Machine-learning estimates, not calculations

With surrogate HSE06, we obtain for F on O's site next to interstitial Fe in monoclinic HfO2 a binding energy (positive if they attract) (F_O(+1) + Fe_i(+3) → F_O–Fe_i(+4)) of -0.66 eV.